Approximate values from a learned model for materials that may not exist

With ML-r2SCAN with HSE06 band edges, we obtain for a gallium-on-zinc substitution (Ga_Zn) in zinc monoselenide in F-43m (under the most favorable growth conditions for the defect) (remark: further charges may be stable) a formation energy with Fermi level in mid gap of -0.12 eV. Calculations on a chlorine-on-oxygen substitution (Cl_O) in samarium orthoborate in Pnma (under the most favorable growth conditions for the defect) with ML-r2SCAN with HSE06 band edges (remark: further charges may be stable) yield a formation energy with Fermi level in mid gap of 2.25 eV. Calculations on an aluminum-on-strontium substitution (Al_Sr) in As2Ba2Sr in P21/c (under the most favorable growth conditions for the defect) with ML-r2SCAN with HSE06 band edges (remark: further charges may be stable) yield a formation energy with Fermi level in mid gap of 0.95 eV. Calculations on interstitial lithium (Li_i) in germanous oxide in Pca21 (under the most favorable growth conditions for the defect) with ML-r2SCAN+rVV10 with HSE06 band edges (remark: further charges may be stable) yield a formation energy with Fermi level in mid gap of 1.96 eV. With ML-r2SCAN with HSE06 band edges, we obtain for interstitial H in CdGeAsP in Cc (in the growth that favours it most) (remark: further charges may be stable) a formation energy with Fermi level in mid gap of 1.33 eV. With ML-r2SCAN with HSE06 band edges, we obtain for a hafnium-on-lanthanum substitution (Hf_La) in lanthanum oxide fluoride in P4/nmm (under the most favorable growth conditions for the defect) (remark: further charges may be stable) a formation energy with Fermi level in mid gap of 0.27 eV. Calculations on a magnesium-on-sodium substitution (Mg_Na) in La6Na3O21Rb3Ta3Y in C2/c (under the most favorable growth conditions for the defect) with ML-r2SCAN with HSE06 band edges (remark: further charges may be stable) yield a formation energy with Fermi level in mid gap of -0.78 eV. With an ML model of the study of a defect (r2SCAN, against HSE06's band edges, with one trapped carrier's self-interaction removed), we obtain for interstitial lithium (Li_i) in NbO7Sb3 in Pm-3m (remark: further charges may be stable) a defect's formation energy in mid-gap, under the growth that favours it of 0.78 eV.